Q: What does ML-r2SCAN give for Rh3AgY4 (R-3m)?
A: The smallest eigenvalue of the unscreened plasma frequency tensor is 4.71 eV.

Q: What does ML-r2SCAN+rVV10 give for the YOF(0001) (R-3m)/Rb2PtCl6(111) (Fm-3m) interface?
A: The interface dipole Δ is 0.45 eV.

Task: estimate the ML-r2SCAN result for Ag6CaSr4Ba (Fmm2).
Answer: solar absorptance of an opaque sample 38.2 %

Q: What does ML-r2SCAN give for Ba2Se5Fe3 (Ibam)?
A: The E_coh is 4.23 eV atom⁻¹.

Q: What does ML-r2SCAN+rVV10 give for the (130) surface of ZnBaSrSbP (Cmc2_1)?
A: The estimated surface gap is 0.62 eV.

Task: estimate the ML-r2SCAN result for Ta2Fe4Zn3 (P-3m1).
Answer: ħω of the lowest plasmon 17.3 eV

Task: estimate the ML-r2SCAN+rVV10 result for In2Sc3Se6 (C2/m).
Answer: absorptive part of the interband relative permittivity at 2 eV 3.68

Task: estimate the ML-r2SCAN result for W6V3HfN24 (P2/m).
Answer: magnitude of the spin polarization at the Fermi level 35.0 %

Task: estimate the ML-r2SCAN result for BaMn2Rh3Au3 (Cm).
Answer: Debye temperature θ_D 231 K

Q: What does ML-r2SCAN give for Ca2Au5Rh2 (P4/mmm)?
A: The ħω of the lowest plasmon is 10.9 eV.

Task: estimate the ML-r2SCAN result for MgFeIr2 (P4/mmm).
Answer: elastic constant C66 112.3 GPa

Task: estimate the ML-r2SCAN+rVV10 result for BiNi2Pd (Pmmn).
Answer: DOS at E_F 0.70 per eV per atom

Q: What does ML-r2SCAN give for AgZnPO4 (silver zinc phosphate) (I-4)?
A: The maximum polar-mode LO frequency ω_LO is 1105 cm^-1.

Task: estimate the ML-r2SCAN+U result for CoGa2SnO6 (R3).
Answer: width of the magnon spectrum 1.28 meV

Task: estimate the ML-r2SCAN result for Ba9Bi2Sb2Pd13Au9 (C2/m).
Answer: absorptive part of the interband relative permittivity at 2 eV 13.0

Task: estimate the ML-r2SCAN+rVV10 result for the VH2(111) (Fm-3m)/FeAs2(101) (Pnnm) interface.
Answer: shortest distance across the interface 1.87 Å